Estimates, from a fitted model

For each compound: ML-estimated direct gap [eV]; ML-estimated Debye temperature Θ_D [kelvins]
Y3Ag5SeO9 | 3.1, 297
BaSrMgAs2 | 1.6, 251
K5BeCdAs3 | 1.7, 195
Te3P2 | 0.8, 176
CsNa2AlP2 | 2.3, 272
Br7Rb3Sn2 [P21/c] | 3.2, 130
orthorhombic GeS0.1Se0.9 [Pnma, No. 62] | 1.2, 225
Al6GeCl10 | 4.4, 198
Na0.01Li1.99H2SeO5 | 6.4, 367
CdSb2 | 0.9, 175
C4H5N3ICl | 3.7, 205
VCoO4 [Cmcm] | 2.2, 512
DyH3Cl6 | 6.5, 188
K3LaBr6 | 5.5, 146
Zr0.05Hf0.95N1.2 | 1.8, 465
Eu3Tl2Ga6Cl30 | 3.1, 157
SnNCl | 3.5, 260
Cd3Cl2O2 | 3.6, 233
HfSbIr | 1.9, 274
(CH3TeH3)3Bi2I9 | 1.8, 129
Ta0.5Hf0.18N0.5O1.82 [P21/c] | 3.3, 356